# Approximate values from a learned model for known or invented materials

Formula & Space group & System & Theory & Remark & Result \\
\hline
SrAg$_{2}$MgV$_{2}$O$_{8}$ & #147 & O monovacancy & ML-r²SCAN with HSE06 band edges & further charges may be stable & (-1/0) level relative to the valence band maximum 3.4 eV \\
Y3Si5 on β-Ga2O3(001) & - & - & ML-r²SCAN with HSE06 band edges & this method failed a lab check & Schottky barrier to the conduction band -0.1 eV \\
Ba4Ca6Te5W5O40 & P2/c & - & ML-hybrid DFT (HSE06) & - & optical dielectric constant 3.4 \\
Mn9H15Li9OZn & P21/m & - & ML-r²SCAN+rVV10 & - & bulk elastic modulus 58 GPa \\
a-(TiO$_{2}$)$_{0.74}$(Sc$_{2}$O$_{3}$)$_{0.105}$(CaO)$_{0.155}$ & - & - & ML-r²SCAN with HSE06's shift & a learned potential made the glass; this method failed a lab check & estimated Tauc gap energy E$_{T}$ 4.3 eV \\
YErPuNpH$_{4}$O$_{12}$ & #2 & - & ML-G0W0 with spin-orbit coupling & 4f levels left out & estimated band gap 3.4 eV \\
CaAuGe$_{2}$ & #63 & - & ML-DFT (r2SCAN) & - & Drude plasma energy ħΩ_p 4.6 eV \\
CsNaSnBr6 & P312 & (0001) surface, from the bulk band edges & ML-r²SCAN+rVV10 & - & E$_{vac}$ − E$_{VBM}$ 6.3 eV \\
MnNiP$_{2}$ & #11 & - & ML-DFT (r2SCAN) & - & Drude plasma energy ħΩ_p 2.9 eV \\
Sr0.5Pb0.5HfO3/LaYO3 on KTa0.5Nb0.5O3(001) & - & - & an ML model of a dielectric-dependent hybrid + SOC & this method failed a lab check & valence-band edge of Sr$_{0.5}$Pb$_{0.5}$HfO$_{3}$ above that of LaYO$_{3}$ 0.7 eV \\
CrSi6RuW4 & P4mm & (001) surface & ML-RPBE & - & E$_{ads}$(H) from RPBE -0.5 eV \\
a-Ni$_{19}$B$_{14}$P$_{67}$ (at.%) & - & - & ML-DFT (r2SCAN) & a learned potential made the glass & per-atom formation energy -0.1 eV/atom \\
amorphous SiO$_{2}$/HfO$_{2}$ stack with an oxide layer whose cations are 75% thorium and 25% niobium & - & - & ML-DFT (r2SCAN) & a learned potential made the glass; this method failed a lab check; the HfO2 is largely crystalline & V$_{t}$ shift -0.29 V \\
Al$_{0.375}$Ga$_{0.625}$N–ZnO heterointerface, (10$\bar{1}$0) orientation, at the in-plane lattice constant of ZnO & - & - & ML-HSE06 + SOC & this method failed a lab check & conduction-band edge of ZnO above that of Al$_{0.375}$Ga$_{0.625}$N -0.7 eV \\
a-Ge$_{41}$Si$_{8}$Te$_{20}$S$_{31}$ (at.%) & - & - & an ML model of a learned potential & - & ρ$_{mass}$ 4.0 g/cm3 \\
Mn$_{2}$ScO$_{6}$ & #65 & - & ML-DFT (r2SCAN) & - & shear modulus 98 GPa \\
Sr$_{0.5}$Pb$_{0.5}$TiO$_{3}$–Ba$_{0.5}$Pb$_{0.5}$Zr$_{0.75}$Hf$_{0.25}$O$_{3}$ heterointerface, (001) orientation, at the in-plane lattice constant of NdScO$_{3}$ & - & - & an ML model of a dielectric-dependent hybrid + SOC & this method failed a lab check & valence-band edge of Sr$_{0.5}$Pb$_{0.5}$TiO$_{3}$ above that of Ba$_{0.5}$Pb$_{0.5}$Zr$_{0.75}$Hf$_{0.25}$O$_{3}$ 0.4 eV \\
crystalline RuC/a-ZrO$_{2}$ stack & - & - & ML-DFT (r2SCAN) & a learned potential made the glass & work of separation W$_{sep}$ without relaxation 2.0 J/m2 \\
single-layer arsenene supported on W(110) & - & - & ML-r²SCAN+rVV10 with HSE06 band edges & this method failed a lab check & Schottky barrier to the conduction band 0.9 eV \\
Sc2NaBa6Br6F13 (010) surface & No. 14 & from the bulk band edges & ML-hybrid DFT (HSE06) & - & E$_{vac}$ − E$_{VBM}$ 7.3 eV \\
crystalline Zr3HfN4 on amorphous ZrO2 & - & - & ML-DFT (r2SCAN) & a learned potential made the glass; this method failed a lab check & eWF 3.4 eV \\
BaMnInCu$_{2}$O$_{5}$ & #91 & - & ML-r²SCAN+U & - & estimated band gap 1.1 eV \\
Rb$_{3}$AsS$_{3}$ (100) & #198 & - & ML-r²SCAN+rVV10 & - & specific surface energy 0.3 J/m2 \\
a-(SiO$_{2}$)$_{0.795}$(Al$_{2}$O$_{3}$)$_{0.187}$(Y$_{2}$O$_{3}$)$_{0.018}$ & - & - & an ML model of a learned potential & - & ρ$_{mass}$ 2.4 g/cm3 \\